Machine-learning estimates, not calculations

According to ML-estimated r2SCAN, the -5 state of B substituting Zr and migrating via a Zr vacancy in ZrO2 (tetragonal) has a migration barrier of 2.61 eV.

At the estimated HSE06 level, a Hf_Si substitution beside copper in place of one silicon atom in α-quartz SiO2 in P3221 shows a binding energy (positive if they attract) (Cu_Si(-3) + Hf_Si(0) → Cu_Si–Hf_Si(-3)) of 0.4 eV.

According to ML-estimated HSE06, a nearest-neighbor pair of tin on the carbon site and a Cl_C substitution in diamond (C) has a neutral binding energy of 1.47 eV.

According to ML-predicted HSE06, the Sb_Ge-Cl_i complex in diamond-cubic Ge has a pair binding energy at total charge +1 of 0 eV.

According to ML-estimated HSE06, a complex of an extra, interstitial H atom and a K atom at an interstitial site in HfZrO4 in Pc (an ordered alloy) has a binding energy (positive if they attract) (H_i(-1) + K_i(+1) → H_i–K_i(0)) of 0.46 eV.

According to ML-estimated HSE06, chlorine in place of one oxygen atom next to a Be_i interstitial in bixbyite In2O3 (remark: shallow levels aren't counted) has a E(+3/+1) − E_VBM of 2.52 eV.

At the ML-estimated HSE06 level, O substituting for Hf directly beside H at an interstitial site in monoclinic HfO2 in P21/c shows a defect-pair binding energy for O_Hf(-2) + H_i(-1) → O_Hf–H_i(-3) of 2 eV.

At the surrogate HSE06 level, Zn on Ga's site next to interstitial O in wurtzite GaN shows a binding energy (positive if they attract) (Zn_Ga(-1) + O_i(+1) → Zn_Ga–O_i(0)) of 1.03 eV.

At the ML-HSE06 level, F on the As sublattice as a nearest neighbour of a single Sc atom replacing Al in zinc-blende AlAs shows a pair binding energy at total charge 0 of 0.92 eV.

At the ML-predicted HSE06 level, Te on interstitial sites, q = 0 in WS2 in P63/mmc (bulk 2H) shows an activation energy for migration of 1.07 eV.

At the ML-HSE06 level, a nearest-neighbor pair of substitutional I on the O sublattice and F at an O site in wurtzite ZnO shows a binding energy of the complex formed via F_O(+1) + I_O(+1) → F_O–I_O(+2) of -0.28 eV.

At the estimated HSE06 level, the P-on-Sr substitution paired with a single Zr atom replacing Sr at nearest-neighbour distance in tetragonal SrTiO3 (remark: shallow levels aren't counted) shows a thermodynamic charge transition level (+3/+1) from the valence band of 3.05 eV.

According to estimated HSE06, a complex of an Al_i interstitial and interstitial hydrogen in θ-Al2O3 has a binding energy with the Fermi level at the valence band's top of -1.26 eV.

According to ML-HSE06, one Co atom in an interstitial position in the first coordination shell of substitutional Sn on the Al site in wurtzite AlN (remark: shallow levels aren't counted) has a thermodynamic +2/+1 level above the valence band of 3.55 eV.

At the ML-estimated HSE06 level, one Hf atom in place of a host In atom and the Sn-on-Zn substitution side by side in crystalline InGaZnO4, with Ga and Zn ordered in rows shows a binding energy for Hf_In(+1) + Sn_Zn(+1) → Hf_In–Sn_Zn(+2) of -0.23 eV.

According to ML-HSE06, F on O's site next to Mg on Y's site in cubic Y2O3 in Ia-3 has a defect-pair binding energy for F_O(+1) + Mg_Y(0) → F_O–Mg_Y(+1) of 0.35 eV.

According to ML-HSE06, Cl on As's site next to Sn on Ga's site in zinc-blende GaAs in F-43m (remark: shallow levels aren't counted) has a thermodynamic +3/+2 level above the valence band of 0.31 eV.

At the ML-HSE06 level, the Li interstitial immediately neighbouring a single S atom replacing O in quartz-type GeO2 shows a complex binding energy for total charge +3 of -1.14 eV.

At the ML-HSE06 level, a nearest-neighbor pair of a Li atom at an interstitial site and a S atom occupying a N site in bulk hexagonal BN (remark: shallow levels aren't counted) shows a (+1/0) level measured from the valence band maximum of 3.43 eV.

According to estimated r2SCAN, C_int in charge state 0 in hafnon, HfSiO4 has an energy barrier for diffusion (excluding formation) of 1.7 eV.

At the ML-predicted HSE06 level, the 1NN complex of substitutional Cl on the P site with O on the P sublattice in zinc-blende InP shows a binding energy, neutral complex from neutral partners of 0.52 eV.

At the surrogate HSE06 level, vanadium (V, which isn't a vacancy) on Si's site next to interstitial K in 4H-SiC in P63mc shows a binding energy of the complex (vanadium$_\text{Si}^{•}$ + K$_\text{i}^{•}$ → (vanadium$_\text{Si}$-K$_\text{i}$)$^{••}$, > 0 is attractive) of 0.03 eV.

According to ML-predicted HSE06, Ag on Sn's site next to Ga on Sn's site in rutile SnO2 has a reaction energy gain for Ag_Sn(0) + Ga_Sn(0) → Ag_Sn–Ga_Sn(0) of 0.96 eV.

According to estimated HSE06, a single Be atom replacing Si adjacent to P on the Si sublattice in β-Si3N4 (remark: shallow levels aren't counted) has a ε(+1/0) measured down from the conduction band edge of 5.72 eV.